Estimated by a model fitted to DFT

compound; functional; remark; work of separation W_sep [J/m^2]
SiTe2(10-10)/trigonal GeO2(10-11) interface; surrogate r2SCAN+rVV10; this method failed a lab check: work of separation; 1
Cs2PbCl6(100)/cubic ZnS(110) interface; surrogate r2SCAN+rVV10; -; 0.2
I-42d ZnSnSb2(110) on Fm-3m SrS(100); surrogate r2SCAN+rVV10; -; 0.4
Be(0001) on orthorhombic perovskite-type LaScO3(001); surrogate r2SCAN+rVV10; this method failed a lab check: a work of adhesion's change between two substrates; 1.3